ML-r2SCAN predicts that the Cu-Rh-Pd compound Cu5Rh2Pd3 [C2/m] has an E_form of -0.01 eV/atom.

ML-r2SCAN+rVV10 predicts that amorphous Si67Mg33 oxide (remark: a learned potential made the glass) has an E of 80 GPa.

ML-r2SCAN gives the TiZr/a-HfSiO4 interface (remark: a learned potential made the glass; this method failed a lab check) an effective metal work function of 3.95 eV.

ML-r2SCAN gives the Sr-Zn-Ga compound Sr3Zn3Ga8 [Immm] a plasma frequency of 4.06 eV.

ML-r2SCAN+rVV10 gives glassy GaSbSe (atomic ratio Ga:Sb:Se = 28:11:61) (remark: a learned potential made the glass) a density ρ of 4.86 g/cm^3.

ML-r2SCAN+rVV10 gives CsInPo2 [C2/m] a predicted band-gap energy of 1.05 eV.

ML-r2SCAN gives the crystalline Nb3ZrN4/a-HfO2 interface, with 7 O/nm² at the interface (remark: a learned potential made the glass; this method failed a lab check) an effective metal work function of 4.84 eV.

ML-r2SCAN with hybrid band edges predicts that amorphous BN on SiGe (remark: a learned potential made the glass; this method failed a lab check) has a CBO (insulator − the semiconductor) of 2.93 eV.

ML-r2SCAN+rVV10 predicts that the rhombohedral MoS2 (0001)/Bi2Te2Se (0001) interface (remark: this method failed a lab check) has a work of interfacial separation of 0.27 J/m^2.

ML-r2SCAN gives a (001)-oriented surface of titanium nickel germanide (TiNiGe4) [Pmma] a meta-GGA (r2SCAN) adsorption energy for *F of -0.49 eV.

an ML model of the study of a defect (r2SCAN+rVV10, against HSE06's band edges) gives a thallium-for-lead substitution in lead oxide (PbO) [Pbcm] (remark: further charges may be stable) a mid-gap defect formation energy in the most favourable chemical-potential limit of 0.23 eV.

ML-r2SCAN+rVV10 with HSE06 band edges gives Cu(001) on LaOCl(001) (matlockite structure) an n-type Schottky barrier of 1.57 eV.

ML-r2SCAN+rVV10 with HSE06 band edges gives Ni3Si (100) on a rhombohedral LaAlO3 (0001) substrate (remark: this method failed a lab check) an n-type Schottky barrier of 1.53 eV.

ML-r2SCAN with HSE06 band edges predicts that a sulfur-for-fluorine substitution in cuspidine (Ca4Si2O7F2) (remark: further charges may be stable) has an acceptor ionization energy (-/0) of 2.24 eV.

ML-HSE06 gives glassy AsSe (atomic ratio As:Se = 46:54) (remark: a learned potential made the glass) a predicted E_g excluding tail states of 2.14 eV.

ML-r2SCAN+rVV10 with HSE06 band edges gives monolayer SnSe2 contacted by Sn (100) (remark: this method failed a lab check) an n-type Schottky barrier of 0.06 eV.

ML-r2SCAN with hybrid band edges gives a film of a-Nb0.9Mg0.1O2.35 on GaN (remark: a learned potential made the glass; this method failed a lab check) a CBO (insulator − the semiconductor) of 0.85 eV.

ML-r2SCAN gives a neutral vacant magnesium site in alpha-MgSO4 (Mg-rich) an energy of formation of 10.36 eV.

ML-r2SCAN+rVV10 with HSE06 band edges predicts that PtSi (100) on a ZnSnAs2 (101) substrate (remark: this method failed a lab check) has an n-type Schottky barrier of 0.37 eV.

ML-r2SCAN gives a neutral vacant nitrogen site in calcium molybdenum nitride (Ca3MoN4) [Pmn2_1] (N-rich) an energy of formation of 3.43 eV.

ML-r2SCAN+rVV10 gives Mg6Tl4Mo3S7Cl20 [Cc] a CBM effective mass of 10.1 m₀.

ML-r2SCAN gives strontium silver oxide (Sr2Ag3O6) [P2/m] a predicted band-gap energy of 0.00 eV.

ML-r2SCAN+U+rVV10 gives NiMo2S7 [Pnna] an E_form of -0.54 eV/atom.

ML-r2SCAN predicts that amorphous S42Y31Sr27 oxynitride with 34% N (remark: a learned potential made the glass) has a predicted band gap including tail states of 2.98 eV.